Estimates for ideal, clean interfaces

compound, theory, remark, W_sep [J m-2]
YNi₂ (100) deposited on zirconium diboride (112̄0), ML-r2SCAN+rVV10, -, 3.86
I4/mmm HfH2(101) on P63/mmc Ti2AlC(0001), ML-r2SCAN+rVV10, -, 3.34
holmium monotelluride (100) deposited on hafnium (101̄1), ML-r2SCAN+rVV10, -, 1.99
hexagonal lanthanum (0001) deposited on NbIr₃ (111), ML-r2SCAN+rVV10, -, 3.68
scandium diboride (112̄0) deposited on barium germanate (001), ML-r2SCAN+rVV10, this method failed a lab check: work of separation, 1.52
hafnium nitride (100) deposited on c-BN (100), ML-r2SCAN+rVV10, this method failed a lab check: work of separation, 2.97
Pt₂Ge₃ (100) deposited on 1T'-MoTe₂ (001), ML-r2SCAN+rVV10, -, 1.56
vanadium (110) deposited on strontium molybdate (112), ML-r2SCAN+rVV10, this method failed a lab check: work of separation, 2.6
niobium-germanium (111) deposited on Ti₃Se₄ (101̄0), ML-r2SCAN+rVV10, -, 2.11
rubidium hexachloroplatinate (100) deposited on CaIn₂P₂ (0001), ML-r2SCAN+rVV10, -, 0.34
palladium monosilicide (101) deposited on lanthanum dihydride (111), ML-r2SCAN+rVV10, -, 2.08
barium stannate (110) deposited on zinc rhodium oxide (100), ML-r2SCAN+rVV10, -, 1.54
tin dioxide (110) deposited on strontium zinc oxide (101), ML-r2SCAN+rVV10, -, 1.13
beryllium oxide (112̄0) deposited on RbNdS₂ (101̄4), ML-r2SCAN+rVV10, -, 0.53
InGaP₂ (112) [zincblende (110)] deposited on cadmium telluride (110), ML-r2SCAN+rVV10, -, 0.5
CuZn(110) on BN(110) (zinc blende structure), ML-r2SCAN+rVV10, this method failed its lab check, 1.07
ThNi₂ (0001) deposited on yttrium orthosilicate (101̄), ML-r2SCAN+rVV10, this method failed a lab check: work of separation, 1.14
chromium (111) deposited on samarium (0001), ML-r2SCAN+rVV10, -, 2.62
P63/mcm Hf5Si3(0001) on P-6m2 WN(0001), ML-r2SCAN+rVV10, -, 5.72
calcium carbonate (0001) deposited on gallium arsenate (0001), ML-r2SCAN+rVV10, -, 1.49
iron diphosphide (001) deposited on magnesium aluminate (111), ML-r2SCAN+rVV10, -, 2.52
copper (100) deposited on Gd₃BiO₃ (100), ML-r2SCAN+rVV10, this method failed a lab check: work of separation, 1.52
NdPt₂ (110) deposited on LaPt₂ (100), ML-r2SCAN+rVV10, -, 3.24
CaGeN₂ (110) deposited on tellurium dioxide (110), ML-r2SCAN+rVV10, -, 1.88
Fm-3m Yb(100) on I-42m Cu2HgGeS4(001), ML-r2SCAN+rVV10, this method failed a lab check: work of separation, 3.74
thulium nitride (100) deposited on tin dioxide (110), ML-r2SCAN+rVV10, -, 1.29
thallium(III) fluoride (010) deposited on hafnium silicate (110), ML-r2SCAN+rVV10, -, 1.27
I4/mmm TiH2(112) on R-3m RbSmSe2(10-14), ML-r2SCAN+rVV10, this method failed a lab check: work of separation, 0.95
scandium monosulfide (100) deposited on SrSn (010), ML-r2SCAN+rVV10, -, 0.57
zirconium pentatelluride (010) deposited on lanthanum niobate (221̄), ML-r2SCAN+rVV10, this method failed a lab check: work of separation, 0.36
TiRu (110) deposited on PaIr₃ (100), ML-r2SCAN+rVV10, -, 5.3
aluminum (110) deposited on hafnium (101̄1), ML-r2SCAN+rVV10, -, 3.37